Estimated by a model fitted to DFT

Pnma Cr3C(010) on P63/mmc Ti3Al(0001) by estimated r²SCAN+rVV10 => work of separation 5.4 J/m²
Fm-3m Ir(111) on P4/nmm LaOCl(001) by estimated r²SCAN+rVV10 (remark: this method failed a lab check: work of separation) => work of separation 0.6 J/m²
Fm-3m Au(111) on top of Cmcm VB(010) by estimated r²SCAN+rVV10 => work of separation 3.6 J/m²
R-3c LaCuO3(11-20) on top of Pnma Pd3B(001) by estimated r²SCAN+rVV10 => work of separation 2.5 J/m²
Ama2 Sr2GeSe4(100) on Pbcn MgTe2O5(001) by estimated r²SCAN+rVV10 => work of separation 0.8 J/m²
I-42m Cu2ZnGeSe4(101) on top of P4_2/mnm MnO2(110) by estimated r²SCAN+rVV10 => work of separation 1.3 J/m²
I4/mcm Co2B(110) on top of P-6m2 NbN(10-11) by estimated r²SCAN+rVV10 => work of separation 4.1 J/m²
R-3m PdCoO2(0001) on top of Pm-3n V3Sn(100) by estimated r²SCAN+rVV10 => work of separation 5 J/m²
Fm-3m AcH2(111) on top of P6_3/mmc V2GaC(0001) by estimated r²SCAN+rVV10 => work of separation 2.3 J/m²
Fm-3m NaI(100) on top of P6_3/m PrBr3(11-20) by estimated r²SCAN+rVV10 => work of separation 0.2 J/m²
R-3m RbNdO2(10-14) on top of F-43m AlAs(110) by estimated r²SCAN+rVV10 => work of separation 0.7 J/m²
Nb(110) on LiGaO2(100) (β-NaFeO2 structure) by estimated r²SCAN+rVV10 (remark: this method failed a lab check: a work of adhesion's change between two substrates) => work of separation 2.4 J/m²
Cmcm ZrSi(001) on top of C2/m In2Ge2O7(110) by estimated r²SCAN+rVV10 (remark: this method failed a lab check: work of separation) => work of separation 2.3 J/m²
P-3m1 Sb2Te(0001) on top of P-3m1 La2O3(0001) by estimated r²SCAN+rVV10 (remark: this method failed a lab check: work of separation) => work of separation 0.3 J/m²
R3c LiTaO3(11-20) on top of P2/c YTaO4(010) by estimated r²SCAN+rVV10 => work of separation 1.7 J/m²
La(001) on a delafossite-type PdCoO2(01−11) substrate by estimated r²SCAN+rVV10 (remark: this method has passed no lab check, and failed one on pairs that react) => work of separation 3.9 J/m²